Learned estimates of DFT results for real and hypothetical materials:

crystal  symmetry  system  functional  remark  formation energy with Fermi level at valence band top (charge -1) [eV]
Na2Pd3Se4  Fddd  Pd vacancy defect (VPd), in the growth that favours it most  ML-r²SCAN+rVV10 with HSE06 band edges  further charges may be stable  1.82